In2Mo3S12 (Pbcn), (100) surface by ML-DFT-r2SCAN → ionization energy 6.25 eV